Machine-learning estimates, not calculations

1. Immm Nb3B4(001) on Pm-3m TmAu(100): ML-predicted r2SCAN+rVV10 ideal work of separation 3.39 J m⁻²
2. orthorhombic WP₂(010) on top of orthorhombic Zn₂PN₃(100): ML-predicted r2SCAN+rVV10 (remark: this method failed a lab check: work of separation) ideal work of separation 0.66 J m⁻²
3. P4/mmm SrNb4O6(001) on I4/mmm ZrH2(101): ML-predicted r2SCAN+rVV10 ideal work of separation 1.22 J m⁻²
4. tetragonal Ni₂B(110) on top of orthorhombic CaAg(010): ML-predicted r2SCAN+rVV10 ideal work of separation 2.56 J m⁻²
5. P4/mmm FePt(100) on R-3m NaTlO2(10-14): ML-predicted r2SCAN+rVV10 (remark: this method failed a lab check: work of separation) ideal work of separation 2.82 J m⁻²
6. R-3m PdCoO2(0001) on P-3m1 TiS2(0001): ML-predicted r2SCAN+rVV10 (remark: this method failed a lab check: work of separation) ideal work of separation 2.75 J m⁻²
7. I4mm BaSrTi2O6(100) [perovskite (110)] on F-43m VFeSb(110): ML-predicted r2SCAN+rVV10 ideal work of separation 1.9 J m⁻²
8. monoclinic Ni₃Sn₄(100) on top of tetragonal NbGa₃(112): ML-predicted r2SCAN+rVV10 ideal work of separation 2.82 J m⁻²